Estimated by a model fitted to DFT

- bixbyite In2O3, Al_In-Re_In pair: ML-estimated HSE06 (remark: shallow levels aren't counted) E_C − ε(+2/+1) 0.28 eV
- corundum (Al2O3), one Cl atom in place of a host O atom adjacent to Sn at a site normally held by Al: ML-estimated HSE06 (remark: shallow levels aren't counted) CBM-referenced depth of ε(+2/0) 2.99 eV
- monoclinic HfO2, Cu atom occupying a Hf site next to a Si_O substitution: estimated HSE06 (remark: shallow levels aren't counted) transition level below conduction band (-1/-2) 1.83 eV
- 4H-SiC, N substituting for C adjacent to Fe at an interstitial site: surrogate HSE06 (remark: shallow levels aren't counted) +2/+1 level below the conduction band minimum 1.73 eV
- cubic CaF2, Ga on Ca's site next to a vacancy of Ca: ML-estimated HSE06 (remark: shallow levels aren't counted) energy of the -1/-3 transition below the conduction band bottom 1.47 eV